Task: estimate the ML-r2SCAN meta-GGA result for triclinic Bi4Sb2O11 (space group P-1, no. 2).
Answer: elastic constant C12 52 GPa

Task: estimate the ML-r2SCAN meta-GGA result for Hf6Si18Mo2W (space group P3m1).
Answer: universal anisotropy index (5G_V/GR + KV/KR − 6) 0.098